Machine-learning estimates, not calculations

## cubic boron monoarsenide (F-43m), nickel atom occupying a boron lattice site next to a vanadium interstitial
ML-predicted HSE results
remark: shallow levels aren't counted
(+1/0) defect level above the top of the valence band: 0.32 eV

## InGaZnO4 (P2/m), Ga interstitial with a single Nb atom replacing Zn as its nearest neighbour, an ordered alloy
ML-HSE06 results
remark: shallow levels aren't counted
charge transition level (+2/+1) below the conduction band minimum: 0.26 eV

## Al2O3, Cu(Al) diffusing via V(Al) in charge state -4, corundum
ML-predicted HSE06 results
diffusion barrier: 2.25 eV

## ferroelectric orthorhombic HfO2, Mg_Hf-Mn_Hf complex
estimated HSE06 results
remark: shallow levels aren't counted
distance of the -1/-2 level below the conduction band: 4.41 eV

## wurtzite GaN, Sr on Ga's site next to interstitial F
ML-predicted HSE06 results
binding energy (positive if they attract) (Fermi level at mid-gap): 0.31 eV

## ZnTe, +2 state of Ta on interstitial sites, zinc-blende
surrogate r2SCAN results
activation energy for migration: 1.45 eV

## zinc-blende SiGe (F-43m), one Fe atom in an interstitial position and interstitial F side by side, an ordered alloy
ML-estimated HSE06 results
binding energy associated with F_i(+1) + Fe_i(0) → F_i–Fe_i(+1): 0.46 eV

## wurtzite zinc oxide, vanadium in an interstitial position adjacent to oxygen-site sulfur
surrogate HSE results
remark: shallow levels aren't counted
transition level above valence band (+2/+1): 1.91 eV

## BN (F-43m), C on N's site next to Na on B's site
ML-predicted HSE06 results
remark: shallow levels aren't counted
+1/0 ionization level above the VBM: 1.01 eV

## diamond cubic Si (Fd-3m), Cl_i-Na_i pair
estimated HSE06 results
complex binding energy for total charge 0: 0.6 eV

## hexagonal La2O3 (P-3m1), first-neighbour pair formed by Y occupying one La site and substitutional Ga on the La site
surrogate HSE06 results
energy gain upon Ga_La(+1) + Y_La(0) → Ga_La–Y_La(+1): 0.16 eV

## cubic diamond (C), one Bi atom in place of a host C atom and the In-on-C substitution on neighbouring sites
surrogate HSE06 results
remark: shallow levels aren't counted
location of ε(-1/-2) above the valence band edge: 4.65 eV

## TiO2 (P42/mnm), Mo_int with charge +3, rutile
estimated r2SCAN results
energy barrier for diffusion (excluding formation): 1.75 eV

## 4H-SiC, B_C substitutional defect in the first coordination shell of N at an interstitial site
ML-estimated HSE06 results
binding energy with the Fermi level at mid-gap: 1.24 eV

## rutile SnO2, Ca_Sn substitutional defect adjacent to a single C interstitial
surrogate HSE06 results
binding energy, neutral complex from neutral partners: 5.71 eV

## monoclinic ZrO2, Ba on Zr's site next to C on O's site
surrogate HSE06 results
binding energy of the -4 complex: -1.47 eV

## bixbyite In2O3 (Ia-3), Mo on the In sublattice as a nearest neighbour of a single Cu interstitial
surrogate HSE06 results
remark: shallow levels aren't counted
transition level above valence band (+4/+3): 1.19 eV

## TiN (Fm-3m), W migration by the vacancy mechanism, rock-salt, on N's site, paired with a vacancy of N
ML-r2SCAN results
migration barrier: 3.67 eV

## 2H-MoS2, P-on-S substitution adjacent to Mg at a site normally held by Mo
surrogate HSE06 results
pair binding energy (Mg_Mo(0) + P_S(-1) → Mg_Mo–P_S(-1)): 1.07 eV

## beta-Ga2O3 (C2/m), Mn_Ga-Mn_i pair
ML-estimated HSE06 results
energy lowering upon pairing, Mn_Ga(0) + Mn_i(+1) → Mn_Ga–Mn_i(+1): 1.24 eV

## hafnon, HfSiO4, B on Si's site next to Cl on O's site
surrogate HSE06 results
neutral binding energy: 7.07 eV

## α-BeO, one Si atom in place of a host Be atom next to a single Li interstitial
estimated HSE06 results
remark: shallow levels aren't counted
(+1/-1) level measured from the valence band maximum: 7.36 eV

## wurtzite AlN, Br on N's site next to La on Al's site
ML-HSE06 results
remark: shallow levels aren't counted
ε(+2/0) above the valence band maximum: 4.27 eV

## HfZrO4 (Pc), complex of Al in place of one Hf atom and an O vacancy, an ordered alloy
estimated HSE06 results
neutral complex dissociation energy: 3.54 eV